Within ML-r2SCAN, La3TiMnGaSi21Ir10 [I-4m2, tetragonal] is found to have a static permittivity of 32.0.

Within ML-r2SCAN, TlLuF4 (thallium lutetium fluoride) [P-42c, tetragonal] is found to have a static permittivity of 15.8.

SrCa2CdO4 (strontium calcium cadmium oxide) [C2, monoclinic] was studied in ML-r²SCAN+U, where its static permittivity equals 15.8.

LaGaO3 [P-3] was studied in ML-r2SCAN, where its static permittivity equals 27.2.

Fe3CrV4O16 [C2] was studied in ML-r²SCAN+U, with HSE06's ε∞, where its static permittivity equals 15.5.

Within ML-r2SCAN, LaCuNb2O7Cl [P4/mmm, tetragonal] is found to have a static permittivity of 55.7.

Within ML-r²SCAN and PBEsol+U, Na4NpSe5 (sodium neptunium selenide) [I4/m, tetragonal] is found to have a static permittivity of 16.9.

Within ML-r2SCAN, K6Na9H30Ir3Ru2 [Pnma, orthorhombic] is found to have a static permittivity of 9.0.

Within ML-r²SCAN and HSE06, NaCuPO4 [P2_1/c, monoclinic] is found to have a static permittivity of 6.8.

YCu3O6 [C2/c] was studied in ML-r2SCAN, where its static permittivity equals 14.6.

LaAsOS2 [P21/c] was studied in ML-r²SCANh, where its static permittivity equals 14.1.

LaGdO2S [P4mm, tetragonal] was studied in ML-r2SCAN, where its static permittivity equals 14.8.

Ga12O17 (gallium oxide) [P6_3mc, hexagonal] was studied in ML-r2SCAN, where its static permittivity equals 14.9.

HfTi2O6 (hafnium titanium oxide) [C2/c, monoclinic] was studied in ML-HSE06, where its static permittivity equals 27.9.

Within ML-r²SCAN and r²SCAN+rVV10, Cu3TaSe4 [P-43m] is found to have a static permittivity of 6.9.

Within ML-r²SCAN and r²SCAN+rVV10, BiAs2S4 [P1] is found to have a static permittivity of 27.1.

K2CdSnTeOS2 [Cm, monoclinic] was studied in ML-r²SCANh, where its static permittivity equals 8.6.

Within ML-PBEsol+U, Ba2Ge(AlO3)2 [C2/m, monoclinic] is found to have a static permittivity of 15.2.

Within ML-r2SCAN, GaRhSe3 (gallium rhodium selenide) [Pnma, orthorhombic] is found to have a static permittivity of 10.9.

Nd2Ge3O9 [P-1, triclinic] was studied in ML-r2SCAN, where its static permittivity equals 14.1.

Within ML-r²SCANh, Ho2Zr2Po7 [Fd-3m, cubic] is found to have a static permittivity of 34.7.

Within ML-r2SCAN, Cs3Rb9Li4F16 [R-3c] is found to have a static permittivity of 7.7.

Within ML-r²SCAN+U and HSE06, CaV3O5 [P21/m] is found to have a static permittivity of 19.7.

Mo3Se4O2 [P3m1, trigonal] was studied in ML-r²SCAN and r²SCAN+rVV10, where its static permittivity equals 12.8.